Estimates, from a fitted model

ML-estimated formation enthalpy [eV atom⁻¹]:
TaCu₃ (R3̄m, #166) | 0.01
SbMo₃ | -0.05
YAl0.41Zn2.59 | -0.45
MnRu₄ | -0.01
BeP₂ (P2₁/c, #14) | -0.43
BaH₆SO₇ | -1.6
La₁₁In₅O₂₄ | -3.2
Sr₃Hf₅O₁₃ | -3.7